Estimated by a model fitted to DFT

## P63mc Ru7B3(10-10) on Cmcm Pd3S(111)
estimated r2SCAN+rVV10 results
work of separation: 3.7 J/m^2

## Ta5Ge3(110)/Pb(100) junction
estimated r2SCAN+rVV10 results
work of separation: 2.1 J/m^2